Values estimated by a neural network for materials that may not exist (not calculations)

Calculations on Zn0.3125Cd0.6875Te/Cd0.8125Mg0.1875Te on Zn0.125Cd0.875Te(001) with ML-HSE06+SOC (remark: this method failed a lab check) yield a hole barrier from the first layer into the second of 0.15 eV. With ML-HSE06+SOC, we obtain for the Zn$_x$Cd$_{1-x}$Se (x = 0.375)–indium phosphide heterointerface on a (001) InP substrate (remark: this method failed a lab check) a hole barrier from the first layer into the second of -0.33 eV. Calculations on the In$_x$Al$_{1-x}$P (x = 0.0625)–aluminum arsenide heterointerface on a (001) In$_{0.375}$Ga$_{0.625}$P substrate with ML-HSE06+SOC (remark: this method failed a lab check) yield a hole barrier from the first layer into the second of -0.41 eV. With ML-HSE06+SOC, we obtain for the In$_x$Ga$_{1-x}$P (x = 0.5)–AlAs$_{1-x}$Sb$_x$ (x = 0.4375) heterointerface on a (001) GaAs substrate (remark: this method failed a lab check) a hole barrier from the first layer into the second of -0.66 eV. With ML-HSE06+SOC, we obtain for the Al$_x$Ga$_{1-x}$N (x = 0.1875)–Mg$_{0.25}$Cd$_{0.125}$Zn$_{0.625}$O heterointerface on a (0001) Mg$_{0.0625}$Zn$_{0.9375}$O substrate (remark: this method failed a lab check) a hole barrier from the first layer into the second of 0.07 eV. Calculations on the In$_x$Ga$_{1-x}$As (x = 0.3125)–ZnSe$_{1-x}$Te$_x$ (x = 0.25) heterointerface on a (001) GaAs substrate with ML-HSE06+SOC (remark: this method failed a lab check) yield a hole barrier from the first layer into the second of 0.56 eV. Calculations on Al0.0625Ga0.9375Sb/ZnTe on GaSb(110) with ML-HSE06+SOC (remark: this method failed a lab check) yield a hole barrier from the first layer into the second of 0.77 eV. With ML-HSE06+SOC, we obtain for the In$_x$Ga$_{1-x}$N (x = 0.1875)–In$_{0.125}$Al$_{0.375}$Ga$_{0.5}$N heterointerface on a (0001) GaN substrate (remark: this method failed a lab check) a hole barrier from the first layer into the second of 0.32 eV. Calculations on the In$_x$Ga$_{1-x}$P (x = 0.125)–GaAs$_{1-x}$P$_x$ (x = 0.25) heterointerface on a (001) InSb substrate with ML-HSE06+SOC (remark: this method failed a lab check) yield a hole barrier from the first layer into the second of -0.14 eV. Calculations on the Si$_{1-x}$Ge$_x$ (x = 0.78125)–Si$_{1-x}$Ge$_x$ (x = 0.09375) heterointerface on a (001) Ge substrate with ML-HSE06+SOC (remark: this method failed a lab check) yield a hole barrier from the first layer into the second of 0.33 eV. Calculations on the indium phosphide–Hg$_{0.125}$Zn$_{0.3125}$Mg$_{0.5625}$S$_{0.125}$Se$_{0.875}$ heterointerface on a (110) In$_{0.375}$Ga$_{0.625}$P substrate with ML-HSE06+SOC (remark: this method failed a lab check) yield a hole barrier from the first layer into the second of 0.91 eV. With ML-HSE06+SOC, we obtain for InAs0.9375P0.0625/GaSb on GaSb(001) (remark: this method failed a lab check) a hole barrier from the first layer into the second of -0.57 eV.